Please note that all values here are machine-learned estimates of the indicated method's results, not actual calculations or measurements. Some random noise has been added.

The ML-r2SCAN number for the segregation energy (energy change on moving the dopant from inside the semiconductor to its most stable interface site) of a single Nb interstitial at the interface of Ge(110) with an overlayer of Y3Si5 (remark: an idealized interface) is -2.38 eV.
ML-r2SCAN | a substitutional P atom at the interface between Pd3Pb and SiGe(100) (remark: an idealized interface) | interface segregation energy (lowest-energy interface site minus semiconductor bulk site) | about -1.1 eV
For an extra W atom between lattice sites sitting between the Pt3Sn film and the Ge(110) surface (remark: an idealized interface), we find the ML-r2SCAN dopant segregation energy (best interface site relative to the semiconductor interior, negative if the interface is preferred) to be -4.1 eV.
Our ML-r2SCAN estimate of the segregation energy (final minus initial energy as the dopant leaves the semiconductor interior for the best interface site) for the P-on-Si substitution at the interface of ScIr2 on SiGe(110) (remark: an idealized interface) is about -1.1 eV.
For Sn substituting for Si at the plane of contact between YB2 and Si(111) (remark: an idealized interface), the ML-r2SCAN interfacial dopant segregation energy is -0.3 eV.
For Sc at an interstitial site at the boundary between Si(111) and a film of CrGe (remark: an idealized interface), the ML-r2SCAN interfacial dopant segregation energy is -1.2 eV.
